- strontium thorate (SrThO3) (space group P4mm, #99), neutral Th vacancy defect, Th-rich: ML-r2SCAN formation energy 14.85 eV
- Li3PaSe4 (space group P2/c, #13), neutral Li vacancy defect, Li-rich: ML-r2SCAN formation energy 3.13 eV
- chalcopyrite BeGeN2, neutral N vacancy defect, N-rich: ML-r2SCAN formation energy 4.03 eV
- Ti2NiRh5 (space group Pbam, #55), neutral Rh vacancy defect, Rh-rich: ML-r2SCAN formation energy 2.33 eV
- VHg (space group Cmcm, #63), neutral Hg vacancy defect, Hg-rich: ML-r2SCAN formation energy 1.11 eV
- TiY4Se8 (space group F-43m, #216), neutral Y vacancy defect, Y-rich: ML-r²SCAN+rVV10 formation energy 7.94 eV
- NdGaO3 (space group R-3c), neutral Nd vacancy, Nd-rich: ML-r2SCAN formation energy 13.34 eV
- Sr4Sc4Si2Pt3Rh3 (space group Pm, #6), neutral Sc vacancy defect, Sc-rich: ML-r2SCAN formation energy 2.66 eV
- La2NiMg3 (space group Pmm2), neutral Mg vacancy, Mg-rich: ML-r2SCAN formation energy 0.95 eV
- YSc4Mg15 (space group P4/mmm, #123), neutral Sc vacancy defect, Sc-rich: ML-r2SCAN formation energy 1.53 eV
- Cs2Rb4O (space group I41/acd, #142), neutral O vacancy defect, O-rich: ML-r2SCAN formation energy 3.73 eV
- LaSmZr2O7 (space group Imma, #74), neutral La vacancy defect, La-rich: ML-r2SCAN formation energy 13.16 eV